# Neural-network predictions for known or invented materials (not calculations)

Ca1 F6 Ni2(11-20) surface (P-31m), from the bulk band edges / ML-HSE06 hybrid DFT / electron affinity (EA): 2.60 eV
Ba3 Ga2 Te9 Ti1 Zn1(110) surface (P-4), from the bulk band edges / ML-r2SCAN+rVV10 / electron affinity (EA): 3.88 eV
Be2 C1 O6 Ti1(110) surface (Fm-3m), from the bulk band edges / ML-HSE06 hybrid DFT / electron affinity (EA): 4.94 eV
Cr2 Ni1 O4(100) surface (P4_32_12), from the bulk band edges / ML-HSE06 hybrid DFT / electron affinity (EA): 2.27 eV
GaRuN2 (P3m1), (10-10) surface, from the bulk band edges / ML-r2SCAN meta-GGA / electron affinity (EA): 4.32 eV
Li8GeO6 (P63cm), (10-10) surface, from the bulk band edges / ML-r2SCAN meta-GGA / electron affinity (EA): 0.49 eV
Ca1 F5 Tl1(100) surface (P2_1/c), from the bulk band edges / ML-HSE06 hybrid DFT / electron affinity (EA): 5.46 eV
Ca3Nb2O8 (R-3m), (01-15) surface, from the bulk band edges / ML-r2SCAN meta-GGA / electron affinity (EA): 2.19 eV
As2 Ba2 F1 In1(211) surface (P4_2/mcm), from the bulk band edges / ML-HSE06 hybrid DFT / electron affinity (EA): 2.51 eV
As2 Cs1 O8 Ta1(101) surface (C2/m), from the bulk band edges / ML-HSE06 hybrid DFT / electron affinity (EA): 3.89 eV
K4OI2 (I4/mmm), (110) surface, from the bulk band edges / ML-HSE06 hybrid DFT / electron affinity (EA): 0.23 eV
Cd1 O4 Se1(112) surface (I4_1/a), from the bulk band edges / ML-HSE06 hybrid DFT / electron affinity (EA): 5.33 eV
Ag2 Al1 Cr1 S4(310) surface (I-4), from the bulk band edges / ML-r2SCAN meta-GGA / electron affinity (EA): 5.03 eV
Al1 Cu2 In1 Te4(110) surface (I-4), from the bulk band edges / ML-HSE06 hybrid DFT / electron affinity (EA): 3.73 eV
Cs6Al2Ag2Se3S4 (P21), (10-2) surface, from the bulk band edges / ML-HSE06 hybrid DFT / electron affinity (EA): 0.86 eV
Na2 O1(221) surface (Pn-3m), from the bulk band edges / ML-r2SCAN meta-GGA / electron affinity (EA): 0.54 eV